- Am4AlTl3O12 (space group P-1): ML-r2SCAN0 static relative permittivity 23
- Rb8O2Cl3 (space group C2/m, no. 12): ML-r2SCAN+rVV10 estimated band-gap energy 0.0 eV
- ordered In0.875Al0.125Sb (space group F-43m, no. 216), Ge incorporated on the Sb sublattice: an ML model of the study of a defect (r2SCAN+rVV10, against HSE06's band edges) (remark: further charges may be stable) formation energy of the defect with the Fermi level at mid-gap, under growth conditions that favour it 0.3 eV
- amorphous Sn84Hf10P6 oxide: ML-r2SCAN with HSE06's shift (remark: a learned potential made the glass; this method failed a lab check) estimated optical band gap Eg from the Tauc plot 2.6 eV
- P12H20CoN6O8S2 (space group C2/m, no. 12): ML-HSE06 estimated band-gap energy 3.7 eV
- (10-12) Ni2SrF6 surface (space group P-31m, no. 162): ML-r2SCAN+U ionisation energy 7.1 eV
- melt-quenched amorphous SiSrOxNy (Si:Sr = 81:19, O:N = 60:40): ML-r2SCAN+rVV10 (remark: a learned potential made the glass) Young's modulus 108 GPa
- melt-quenched amorphous Zr0.43Ca0.3Al0.27O1.565: ML-r2SCAN+rVV10 (remark: a learned potential made the glass) Young's modulus 112 GPa
- cubic Ge(111)/tetragonal Ba2ZrO4(001): ML-r2SCAN+rVV10 with HSE06 band edges valence band offset ΔEv (positive if lower in the substrate) 3.4 eV
- rhombohedral Bi(01-12)/hexagonal YSi2(10-10) interface: ML-r2SCAN+rVV10 (remark: this method failed a lab check) ideal work of separation (W_sep) 0.8 J/m²
- ZnCdSe (43.75% Zn)/Al0.5625Ga0.4375As0.4375Sb0.5625 heterojunction, strained to Ge (110): ML-HSE06 + SOC (remark: this method failed a lab check) conduction band offset ΔEc (positive if lower in the first layer) 0.5 eV
- Y4N2Te3 (space group C2/m, no. 12): ML-HSE06 estimated band-gap energy 1.3 eV
- (1 0 1) V2MoY surface (space group Pnma, no. 62): ML-r²SCAN surface energy γ 1.6 J/m²
- CuSc/a-Al2O3: ML-r²SCAN (remark: a learned potential made the glass; this method failed a lab check) EWF 3.5 eV
- bilayer PtBr2: ML-r2SCAN+rVV10 (remark: this method failed a lab check) work of adhesion (Wad) 0.27 J/m²
- orthorhombic Ti9Se2(010)/hexagonal AlN(0001)B interface, coincidence cell 3: ML-r2SCAN+rVV10 (remark: this method failed a lab check) ideal work of separation (W_sep) 3.0 J/m²
- Ge3Se4 (space group C2/m), (100) surface: ML-r²SCAN surface energy γ 0.1 J/m²
- KInO2 (space group Pna21): ML-DD-r2SCANH with spin-orbit coupling estimated band-gap energy 4.7 eV
- Y3LaTe6 (space group R-3m, no. 166), neutral Te vacancy, Te-rich chemical potentials: ML-r2SCAN+rVV10 formation energy 3.8 eV
- (1 0 1) Sc4SbTe4 surface (space group C2/m, no. 12): ML-r2SCAN+rVV10 work function Φ 4.1 eV
- NdCaSiAsI2 (space group P-4m2, no. 115): ML-r2SCAN+rVV10 modulus of rigidity 16 GPa
- (0001) Os3MnY2 surface (space group P63/mmc, no. 194): ML-r²SCAN work function Φ 2.7 eV
- Ti2CaBa2N2 (space group P21/m, no. 11): ML-r²SCAN electron-phonon resistivity at 300 K 51 μΩ-cm
- GaLaO3 (space group R-3c, no. 167), C incorporated on the O sublattice: ML-HSE06 (remark: further charges may be stable) transition level ε(-/0) measured from the VBM 2.9 eV
- Zn3Cd12GeS16 (space group I-43m, no. 217): ML-r²SCAN (remark: without LO-TO splitting) highest Γ-point phonon frequency 307 cm^-1
- Fm-3m ZrB12(111) on F-43m ZnS(110): ML-r2SCAN+rVV10 (remark: this method failed a lab check) ideal work of separation (W_sep) 1.5 J/m²
- ScIr/a-HfO2: ML-r²SCAN (remark: a learned potential made the glass) unrelaxed W_sep 3.6 J/m²
- (1 3 1) Cu2Nd4S7 surface (space group C2/m, no. 12): ML-r2SCAN+U+rVV10 (remark: 4f levels left out) ionisation energy 5.0 eV
- Al0.1875Ga0.8125As0.75P0.25/HgZnSe (6.25% Hg) heterojunction, strained to GaAs (001): ML-HSE06 + SOC (remark: this method failed a lab check) valence band offset ΔEv (positive if lower in the second layer) 0.6 eV
- Al2Cs4S5 (space group P-1, no. 2): ML-HSE06+D3 static relative permittivity 8
- BiInPd2Zr2 (space group P-1, no. 2): ML-r²SCAN ΔHf -0.6 eV atom⁻¹
- amorphous Bi48Mg40C12 at 2.315 g/cm³: ML-r2SCAN+rVV10 (remark: a learned potential made the glass) Young's modulus 50 GPa